Compound  Space group  Functional  Formation enthalpy [eV atom⁻¹]
Zn7Mg2Y3  R-3m  ML-r²SCAN  -0.32
C20H12F6O4  P-1  ML-r2SCAN+rVV10  -0.46
Ni2Na2KCsO6  P4mm  ML-r2SCAN+U  -1.25
Fe11Ti2  R-3m  ML-r²SCAN  -0.04
CuAs4Cl  P2_1  ML-r²SCAN  -0.23
AlHf2B6  Cm  ML-r²SCAN  -0.64
Al2MgSiN4  Pmn2_1  ML-r²SCAN  -1.51
ThIn3ZnAc7N12  P-1  ML-r2SCAN+rVV10  -1.07